Wherever a method is named below, the value is a machine-learned estimate of what it would give, not a calculation or measurement. Some random noise has been added.

The ML-predicted DFT (r2SCAN) value of the dopant segregation energy (positive if the dopant prefers the semiconductor interior to every interface site) for the lanthanum/SiGe(110) interface with an extra oxygen atom between lattice sites (remark: an idealized interface) is about -2.4 eV.
System: gallium substituting for Si at the interface of silicon(111) with an overlayer of cobalt disilicide (remark: an idealized interface); functional: ML-predicted DFT (r2SCAN); energy of segregation (dopant at the optimal interface site minus dopant in the semiconductor): about -0.69 eV.
Modelling manganese at an interstitial site added to a complex of one vacancy and four Te on adjoining lattice sites in diamond-cubic Ge (remark: all defects neutral) with ML-predicted hybrid DFT (HSE06), one finds that the binding energy of the added interstitial is 0.83 eV.
We consider fluorine at an interstitial site located at the SiGe(100)/lanthanum monosilicide boundary (remark: an idealized interface), for which the ML-predicted DFT (r2SCAN) best-site segregation energy (interface minus semiconductor interior) is -2.8 eV.
